Estimates for ideal, clean interfaces

Zn(0001) deposited on MgAl2O4(001)
functional: ML-estimated r²SCAN+rVV10
remark: this method failed a lab check: a work of adhesion's change between two substrates
work of separation: 0.43 J/m^2

tetragonal Nb3B2(100) on top of hexagonal CuS(0001)
functional: ML-estimated r²SCAN+rVV10
work of separation: 4 J/m^2

cubic FeRh(100) on top of monoclinic SrBiO3(011)
functional: ML-estimated r²SCAN+rVV10
remark: this method failed a lab check: work of separation
work of separation: 3.46 J/m^2

P63/mmc Re(0001) on Cmme Pb2OClF(010)
functional: ML-estimated r²SCAN+rVV10
remark: this method failed a lab check: work of separation
work of separation: 0.69 J/m^2

hexagonal Dy(0001) on top of cubic Cs(110)
functional: ML-estimated r²SCAN+rVV10
work of separation: 0.57 J/m^2

cubic ThP(100) on top of hexagonal C(0001)
functional: ML-estimated r²SCAN+rVV10
work of separation: 0.39 J/m^2

Im-3m W(100) on I4/mcm Ta2Si(211)
functional: ML-estimated r²SCAN+rVV10
work of separation: 5.19 J/m^2

P4/mmm MnAl(001) on P63mc BeO(0001)B
functional: ML-estimated r²SCAN+rVV10
remark: this method failed a lab check: work of separation
work of separation: 1.75 J/m^2